Estimates for ideal, clean interfaces

We ran ML-estimated r2SCAN+rVV10 on cubic NaCl(100) with a scheelite-type SrZnF4(001) overlayer and found that its W_sep is 0.69 J m⁻². We ran ML-estimated r2SCAN+rVV10 on TiAl(101) on W-ended W2B(001) (CuAl2 structure) (remark: this method has passed no lab check, and failed one on pairs that react) and found that its W_sep is 5.01 J m⁻². We ran ML-estimated r2SCAN+rVV10 on Pbca HfO2(010) on Cmc21 Si2N2O(110) and found that its W_sep is 3.04 J m⁻². We ran ML-estimated r2SCAN+rVV10 on the interface between CuZn(110) and CaMoO4(112) (scheelite type) (remark: this method failed a lab check: a work of adhesion's change between two substrates) and found that its W_sep is 0.52 J m⁻². We ran ML-estimated r2SCAN+rVV10 on rhombohedral RbSmO2(0001) with a tetragonal PtS(110) overlayer and found that its W_sep is 0.74 J m⁻². We ran ML-estimated r2SCAN+rVV10 on Fd-3m ZnAl2O4(110) on Fm-3m GeTe(110) and found that its W_sep is 0.97 J m⁻². We ran ML-estimated r2SCAN+rVV10 on Hf(0001) on HfGeO4(001) (scheelite structure) (remark: this method failed a lab check: a work of adhesion's change between two substrates) and found that its W_sep is 3.58 J m⁻². We ran ML-estimated r2SCAN+rVV10 on the interface between K(110) and N-terminated TaN(11−21) (ε-TaN structure) (remark: this method has passed no lab check, and failed one on pairs that react) and found that its W_sep is 1.33 J m⁻². When P6/mmm LaCu2(10-11) on Pm-3m BaNbO3(100) is calculated with ML-estimated r2SCAN+rVV10, the W_sep is 1.99 J m⁻². We ran ML-estimated r2SCAN+rVV10 on cubic BaZrO3(100) with a δ-UO3(100) overlayer and found that its W_sep is 1.63 J m⁻². When hexagonal GaN(10-10) with a tetragonal GeO2(101) overlayer is calculated with ML-estimated r2SCAN+rVV10, the W_sep is 0.93 J m⁻². We ran ML-estimated r2SCAN+rVV10 on PbFCl-type NdOCl(001) with a trigonal SrZn2As2(10-11) overlayer and found that its W_sep is 0.36 J m⁻². We ran ML-estimated r2SCAN+rVV10 on cubic HfC(100) with a WC-type MoP(10-11) overlayer and found that its W_sep is 2.61 J m⁻². We ran ML-estimated r2SCAN+rVV10 on orthorhombic CaB2O4(001) with a fcc Al(111) overlayer (remark: this method failed a lab check: work of separation) and found that its W_sep is 0.56 J m⁻². We ran ML-estimated r2SCAN+rVV10 on tetragonal LaCuOSe(100) with a hexagonal BeO(10-10) overlayer and found that its W_sep is 1.04 J m⁻². We ran ML-estimated r2SCAN+rVV10 on pyrite-type CuS2(110) with a fcc Ag(110) overlayer and found that its W_sep is 1.41 J m⁻². We ran ML-estimated r2SCAN+rVV10 on tetragonal ZnSiAs2(110) with a tetragonal K2PtCl4(111) overlayer and found that its W_sep is 0.31 J m⁻². When pyrite-type PdSb2(110) with a hexagonal Tm(0001) overlayer is calculated with ML-estimated r2SCAN+rVV10, the W_sep is 3.11 J m⁻². When orthorhombic AgCu2PS4(010) with a hexagonal Ru7B3(0001) overlayer is calculated with ML-estimated r2SCAN+rVV10 (remark: this method failed a lab check: work of separation), the W_sep is 2.46 J m⁻². When tetragonal W2B(211) with a TaN(10-11) (P-6m2) overlayer is calculated with ML-estimated r2SCAN+rVV10, the W_sep is 5.08 J m⁻². We ran ML-estimated r2SCAN+rVV10 on cubic NbRuSb(100) with a hcp Lu(10-11) overlayer (remark: this method failed a lab check: work of separation) and found that its W_sep is 3.11 J m⁻². We ran ML-estimated r2SCAN+rVV10 on cubic HfN(100) with a TiSi2(010) (Cmcm) overlayer and found that its W_sep is 2.6 J m⁻². We ran ML-estimated r2SCAN+rVV10 on orthorhombic LaYO3(100) with a SiC(110) (F-43m) overlayer and found that its W_sep is 2.5 J m⁻². We ran ML-estimated r2SCAN+rVV10 on cubic AcH2(110) with a β-W(110) overlayer and found that its W_sep is 2.18 J m⁻².